Rough figures, taken from calculations and perturbed at random.

Using approximate r2SCAN+rVV10, we find that the work of separation for vanadium aluminum carbide (0001) (P6_3/mmc)/scandium trialuminide (111) (Pm-3m) is about 4.35 J/m².
With approximate r²SCAN, the solute segregation energy at the strongest trapping site for the Ag impurity in Au at T = 600 K is 0.0 eV.
With the approximate r²SCAN functional, the E_seg (from bulk Ge) for bismuth replacing germanium or silicon at the interface between the Ge layer and the Si0.25Ge0.75(001) substrate (areal density 0.79 × 10¹⁴ cm⁻²) (remark: the alloy is an ordered stand-in) works out to 0.1 eV.
Q: What is the approximate r²SCAN E_mig along [1 0 0] for diffusion of the C_O-V_O complex in zirconium orthosilicate (I4_1/amd, no. 141, zircon-type, neutral) (remark: In r2SCAN a form with the empty site further from the guest, or the host further rearranged, lies up to 0.8 eV below the lowest compact form)? A: about 2.11 eV.
The table lists the approximate r2SCAN+rVV10 with HSE06 band edges CBO (BaSe3 relative to CsH) for barium triselenide (001) (P-42_1m) on cesium hydride (100) (Fm-3m) as -2.49 eV.
When P4/mmm FePt(100) on Pm-3m Sr3BiN(110) (remark: this method failed a lab check: a barrier's change between two metals on one substrate) is treated with approximate r2SCAN+rVV10 with HSE06 band edges, the n-type barrier height is 0.72 eV.
The value we adopt for the approximate r2SCAN+rVV10 with HSE06 band edges VBO (K2PtS2 relative to BAs) of K2PtS2 (011) (Immm) on boron arsenide (110) (F-43m) is 0.08 eV.
Based on approximate r2SCAN+rVV10 with HSE06 band edges, the VBO (Cu2MgSiS4 relative to Bi2Se3) for Pmn21 Cu2MgSiS4(010) on R-3m Bi2Se3(0001) is estimated at about -0.75 eV.
For the C–Ta complex (C_O–Ta_Zr) in baddeleyite (zirconium oxide), approximate r²SCAN gives the minimum computed energy of the pair at 4.4 Å relative to the pair at its shortest separation (total charge -1) as about 0.62 eV.
In the approximate r²SCAN description of Na interstitial migration in zinc(II) selenide (+1 charge state), the migration energy (Em) for three-dimensional transport is 0.98 eV.
Using approximate HSE06, we find that the highest TS energy among impurity hops for diffusion of the N_O-V_O complex in aluminium oxide (R-3c, no. 167, corundum, -1 charge state) (remark: At the highest saddle the closed shell isn't the lowest electronic state) is 5.0 eV.
Here the upper-bound migration barrier for 3D percolation for Sn interstitial migration in gallium(III) nitride (+2 charge state) is given by approximate r²SCAN as about 2.7 eV.
In approximate HSE06, the highest TS energy among impurity hops associated with diffusion of the Cl_S-V_S complex in tungsten disulphide (P6_3/mmc, no. 194, bulk 2H, +1 charge state) (remark: At the highest saddle the closed shell isn't the lowest electronic state) is 3.29 eV.
For tin diselenide (0001) (P-3m1)/tellurium (10-10) (P3_121), approximate r2SCAN+rVV10 gives the work of separation as about 0.42 J/m².
Approximate HSE06 + SOC predicts the VBO (In0.25Ga0.75As relative to Al0.0625Ga0.9375As0.375Sb0.625) for the InGaAs (25% In)/Al0.0625Ga0.9375As0.375Sb0.625 heterojunction grown on InP(001) to be about -0.2 eV.
In this work, the highest TS energy among impurity hops for diffusion of the As_N-V_N complex in silicon nitride (P6_3/m, no. 176, β-phase, +1 charge state) at the approximate r²SCAN level is 3.72 eV.
